These calculated values have been blurred a little, so none is exact

Q: What does approximate HSE06 give for a single Y atom replacing Hf next to a single N atom replacing O in polar orthorhombic HfO2?
A: The +2/+1 level relative to the VBM is 1.75 eV.